Throughout this document, values are a machine-learned model's estimates of what the named functional would produce, not calculations or measurements. Some random noise has been added.

Q: What is the estimated r²SCAN+rVV10 separation energy per unit area (after relaxation, impurity kept on the side that minimizes the energy) for the Sr (001)/Ti-terminated TiB₂ (0001) (aluminium diboride type) interface with nitrogen at 2.17 monolayer coverage (remark: this method has passed no lab check, and failed one on pairs that react)? A: 2.6 J m⁻².
This section concerns an overlayer of Cu (001) on Sr-terminated SrMoO₃ (001) (cubic perovskite type) with 0.62 ML of nitrogen at the buried interface (remark: not checked against measurements), whose work of separation in estimated r2SCAN is 0.08 J m⁻².
Estimated relaxed separation work (lower of the values for leaving the impurity on the film or on the substrate) for WB (112) (α-MoB type) covered first with 3.5 atoms/nm² of titanium and then with Ag (111) (remark: not checked against measurements) (estimated r2SCAN): 2.2 J m⁻².
The relaxed separation work (lower of the values for leaving the impurity on the film or on the substrate) that estimated r²SCAN+rVV10 assigns to B-terminated TiB₂ (0001) (aluminium diboride type) covered first with 9.5 atoms/nm² of aluminum and then with La (001) (remark: this method has passed no lab check, and failed one on pairs that react) is about 3.96 J m⁻².
For Cu (001) bonded to ZrO2-terminated BaZrO₃ (001) (cubic perovskite type) with carbon at a dose of 5.7e14 cm^-2 in between (remark: not checked against measurements), the estimated r2SCAN relaxed work of separation (cost per unit area of detaching the film, with the impurity on the more favourable face) is about 0.6 J m⁻².
